Properties predicted by machine learning for real and hypothetical materials (not calculations):

Co with Ti in solid solution (600 K)
functional: ML-r²SCAN
free energy of solute segregation to grain boundaries: -0.36 eV

Co with H in solid solution (650 K)
functional: ML-r²SCAN
free energy of solute segregation to grain boundaries: -0.21 eV

Mo with Sc in solid solution (700 K)
functional: ML-r²SCAN
free energy of solute segregation to grain boundaries: -0.50 eV

Cu with Mn in solid solution (450 K)
functional: ML-r²SCAN
free energy of solute segregation to grain boundaries: -0.24 eV

Ta with Se in solid solution (750 K)
functional: ML-r²SCAN
free energy of solute segregation to grain boundaries: -1.66 eV

Tc solute in hcp Co at 550 K
functional: ML-r²SCAN
free energy of solute segregation to grain boundaries: -0.22 eV

F in Mo at 550 K
functional: ML-r²SCAN
free energy of solute segregation to grain boundaries: -2.70 eV

B in Al at 550 K
functional: ML-r²SCAN
free energy of solute segregation to grain boundaries: -0.82 eV

Te in Pt at 550 K
functional: ML-r²SCAN
free energy of solute segregation to grain boundaries: -0.77 eV

Ni with La in solid solution (800 K)
functional: ML-r²SCAN
free energy of solute segregation to grain boundaries: -2.19 eV

W with Al in solid solution (550 K)
functional: ML-r²SCAN
free energy of solute segregation to grain boundaries: -0.56 eV

Co with Be in solid solution (550 K)
functional: ML-r²SCAN
free energy of solute segregation to grain boundaries: -0.32 eV

Ir with Te in solid solution (800 K)
functional: ML-r²SCAN
free energy of solute segregation to grain boundaries: -1.31 eV

Co in hcp Co at 400 K
functional: ML-r²SCAN
free energy of solute segregation to grain boundaries: -0.11 eV

Al with Ru in solid solution (550 K)
functional: ML-r²SCAN
free energy of solute segregation to grain boundaries: -0.48 eV

Rh with Li in solid solution (700 K)
functional: ML-r²SCAN
free energy of solute segregation to grain boundaries: -0.27 eV